These calculated values have been blurred a little, so none is exact.

For a system consisting of the (Cu_{i} + Mg_{Al}) complex in alpha-Al2O3 (R-3c, #167) (remark: Mg_Al–Cu_i can rearrange into a lower defect), the approximate hybrid DFT (HSE06) binding energy (positive if they attract) (between neutral defects) is about 7.6 eV.
For Ge on Al's site next to Ge on Al's site in alpha-Al2O3 (R-3c), the binding energy (positive if they attract) (between neutral defects) at the approximate hybrid DFT (HSE06) level of theory is about 1.6 eV.
The table lists the approximate hybrid DFT (HSE06) binding energy (positive if they attract) (between neutral defects) for the (Si_{Ge} + B_{Ge}) complex in diamond-cubic Ge as -0.12 eV.
Within approximate hybrid DFT (HSE06), the binding energy (positive if they attract) (between neutral defects) for the (Sn_{Ga} + Ge_{Ga}) complex in alpha-GaN comes to -0.37 eV.
In approximate hybrid DFT (HSE06), the binding energy (positive if they attract) (between neutral defects) associated with the (Sn_{Ge} + B_{Ge}) complex in Ge-I is about -0.38 eV.
The entry for the (N_{i} + H_{i}) complex in 4H-SiC (P63mc, #186) (remark: N_i can rearrange into a lower defect) records the approximate hybrid DFT (HSE06) binding energy (positive if they attract) (between neutral defects) as 3.9 eV.
